Rough figures, taken from calculations and perturbed at random.

[approximate DFT (r2SCAN)] The interface segregation energy with respect to a bulk-like site in InP for Be in place of Al or In at the interface of In0.5Al0.5As on InP(001) (0.72×10¹⁴ per cm²) is 0.0 eV.
Our approximate DFT (r2SCAN) estimate of the solute segregation energy ΔE_seg referenced to a bulk-like site in Si for interstitial F at the Si₀.₅Ge₀.₅/Si(111) interface (impurity sheet density 0.65×10¹⁴ cm⁻²) (remark: the alloy is an ordered stand-in) is about -0.05 eV.
The entry for O as an interstitial at the interface of Si0.5Ge0.5 on Si(110) (1.19×10¹⁴ per cm²) (remark: the alloy is an ordered stand-in) records the approximate DFT (r2SCAN) solute segregation energy ΔE_seg referenced to a bulk-like site in Si as about -0.19 eV.
For the interface segregation energy with respect to a bulk-like site in Si₀.₅Ge₀.₅ of tin substituted for germanium or silicon at the interface of Si₀.₅Ge₀.₅ grown on Si(110) (impurity sheet density 0.6×10¹⁴ cm⁻²) (remark: the alloy is an ordered stand-in), approximate DFT (r2SCAN) yields -0.05 eV.
In approximate hybrid DFT (HSE06), the solute segregation energy ΔE_seg referenced to a bulk-like site in Si associated with sulfur substituted for germanium or silicon at the interface of Si₀.₇₅Ge₀.₂₅ grown on Si(001) (impurity sheet density 1.69×10¹⁴ cm⁻²) (remark: the alloy is an ordered stand-in) is about -0.09 eV.
Approximate DFT (r2SCAN) puts the solute segregation energy ΔE_seg referenced to a bulk-like site in Si for Sn replacing Ge or Si at the interface between Ge and the Si(111) substrate (impurity sheet density 1.95×10¹⁴ cm⁻²) at about -0.09 eV.
For Sn in place of Al or Ga at the interface of Al0.5Ga0.5As on GaAs(001) (1.56×10¹⁴ per cm²), we find the approximate hybrid DFT (HSE06) interface segregation energy with respect to a bulk-like site in Al₀.₅Ga₀.₅As to be about 0.0 eV.
What does approximate DFT (r2SCAN) give for the solute segregation energy ΔE_seg referenced to a bulk-like site in Si of Al in place of Ge or Si at the interface of Si0.5Ge0.5 on Si(111) (1.95×10¹⁴ per cm²) (remark: the alloy is an ordered stand-in)? -0.25 eV.
For Se in place of As at the interface of Al0.5Ga0.5As on GaAs(001) (0.78×10¹⁴ per cm²), the interface segregation energy with respect to a bulk-like site in Al₀.₅Ga₀.₅As at the approximate DFT (r2SCAN) level of theory is about -0.1 eV.
Question: For sulfur substituted for germanium or silicon at the interface of Si₀.₅Ge₀.₅ grown on Si(110) (impurity sheet density 1.19×10¹⁴ cm⁻²) (remark: the alloy is an ordered stand-in), what is the solute segregation energy ΔE_seg referenced to a bulk-like site in Si in approximate hybrid DFT (HSE06)? Answer: -0.12 eV.
For tellurium substituted for germanium or silicon at the interface of Si₀.₅Ge₀.₅ grown on Si(111) (impurity sheet density 0.65×10¹⁴ cm⁻²) (remark: the alloy is an ordered stand-in), the approximate DFT (r2SCAN) interface segregation energy with respect to a bulk-like site in Si₀.₅Ge₀.₅ is about -0.05 eV.
In this work, the solute segregation energy ΔE_seg referenced to a bulk-like site in Si for B_Ge or B_Si at the interface between Si and the Si₀.₇₅Ge₀.₂₅(001) substrate (impurity sheet density 0.83×10¹⁴ cm⁻²) (remark: the alloy is an ordered stand-in) at the approximate DFT (r2SCAN) level is about -0.1 eV.
According to approximate DFT (r2SCAN), the interface segregation energy with respect to a bulk-like site in In₀.₂₅Ga₀.₇₅N for Fe incorporated on Ga or In sites at the In₀.₂₅Ga₀.₇₅N/GaN(0001) heterojunction interface (impurity sheet density 2.85×10¹⁴ cm⁻²) (remark: a nearly equal site gives another shift) equals 0.0 eV.
Result for Li as an interstitial at the interface of Ge on Si0.25Ge0.75(001) (0.79×10¹⁴ per cm²) (remark: the alloy is an ordered stand-in), approximate DFT (r2SCAN) level, interface segregation energy with respect to a bulk-like site in Si₀.₂₅Ge₀.₇₅: about 0.05 eV.
